Approximate values: calculated results with some random noise added.

Property: (2+/+) level relative to the valence band maximum; system: a N-on-O substitution next to an Al monovacancy in sapphire (Al2O3) (remark: N_O–v_Al(+2) can rearrange into a lower defect; N_O–v_Al(+1) can rearrange into a lower defect; N_O–v_Al can rearrange into a lower defect); approximate DFT-HSE06 value: about 2.45 eV.
The approximate DFT-HSE06 data give the E_rel of an interstitial in bulk Si vs. the main interface site for interstitial Na at the Si0.5Ge0.5/Si(110) interface (incorporated dose: 1.19x10^14 at/cm2) (remark: the alloy is an ordered stand-in) as 0.31 eV.
With approximate r²SCAN+rVV10 with HSE06 band edges, the barrier height Φ_Bn for a Bi2Ir2O7(110) (Fd-3m)/RbAu(110) (Pm-3m) Schottky contact (remark: this method failed a lab check: a barrier's change between two metals on one substrate) is 0.2 eV.
For a Σ13(510) grain boundary in Mo with S in hole 1 and O in hole 2, approximate LDA (VASP, on a learned potential's structure) gives the per-defect segregation energy as -2.9 eV.
